# Predictions of a model fitted to DFT for known or invented materials

a-Ge$_{34}$Si$_{57}$Se$_{9}$ / an ML model of a learned potential / mass per unit volume 4.09 g/cm^3
4H-SiC channel with an a-Er$_{0.5}$Y$_{0.5}$O$_{1.09}$N$_{0.27}$ dielectric / ML-r²SCAN with hybrid band edges (remark: a learned potential made the glass; this method failed a lab check; 4f levels left out) / conduction band offset (Er$_{0.5}$Y$_{0.5}$O$_{1.09}$N$_{0.27}$ minus 4H-SiC) -0.17 eV
ThPa2Mn4Tl10Te16 (space group R3m), Pa on Mn's site / ML-HSE06 (remark: further charges may be stable) / (+/0) CTL above the VBM 1.09 eV
monoclinic NaCrGe$_{2}$O$_{6}$(110) (space group C2/c, No. 15), from the bulk band edges / ML-r²SCAN+U / E$_{vac}$ − E$_{VBM}$ 6.69 eV
orthorhombic NaBV$_{2}$O$_{7}$(100) (space group Imma, No. 74) / ML-GGA-PBEsol / E$_{vac}$ − E$_{VBM}$ 7.23 eV
Sr2MgCdAs2Se (space group P63mc) / ML-r²SCAN / G 30.0 GPa
monoclinic Ba$_{4}$Pu$_{4}$Ni$_{2}$Ag (space group Cm, No. 8) / ML-r²SCAN / ΔE$_{f}$ -0.04 eV per atom
hexagonal CsNbTe$_{2}$ (space group P6$_{3}$/mmc, No. 194) / ML-r²SCAN+rVV10 / ΔE$_{f}$ -0.75 eV per atom
Cu15CdGa4 (space group P4/mmm) / ML-r²SCAN, quasi-harmonic to first order / r²SCAN orientation-averaged coefficient of linear thermal expansion at room temperature 17.2 10⁻⁶/K
Ir(100)/monolayer ZrNCl junction / ML-r²SCAN+rVV10 / energy per unit area to separate the interface into unrelaxed slabs 0.42 J/m²
orthorhombic SrLaAgSe$_{2}$S (space group Cmcm, No. 63) / ML-HSE06 / optical dielectric constant 6.12
crystalline NbTaN$_{2}$ gate on a-Al$_{2}$O$_{3}$ / ML-r²SCAN (remark: a learned potential made the glass) / work per unit area to separate the interface without relaxation 1.05 J/m²
LaInO3/Ba0.5Ca0.5TiO3 on SrTiO3(001) / an ML model of a dielectric-dependent hybrid + spin-orbit coupling (remark: this method failed a lab check) / ΔE$_{c}$ (Ba$_{0.5}$Ca$_{0.5}$TiO$_{3}$ relative to LaInO$_{3}$) -1.70 eV
tetragonal SrAg$_{2}$In$_{2}$(114) (space group I4/mmm, No. 139) / an ML model of the study of adsorption in HSE06 (starting from r²SCAN's structures) / S adsorption energy (HSE06) -1.53 eV
tetragonal BiSi$_{3}$Pd (space group I4mm, No. 107) / ML-r²SCAN / bulk modulus 95 GPa
In0.6875Ga0.3125P/In0.5625Ga0.4375As0.3125P0.6875 on Al0.25Ga0.75P(110) / ML-HSE06 + spin-orbit coupling (remark: this method failed a lab check) / ΔE$_{c}$ (In$_{0.5625}$Ga$_{0.4375}$As$_{0.3125}$P$_{0.6875}$ relative to In$_{0.6875}$Ga$_{0.3125}$P) 0.01 eV